These calculated values have been blurred a little, so none is exact

monoclinic HfO2 (space group P21/c), Sr occupying one Hf site paired with one C atom in place of a host O atom at nearest-neighbour distance / approximate HSE06 (remark: the host may rearrange around C_O–Sr_Hf(+1)) / transition level above valence band (+1/-1) 3.21 eV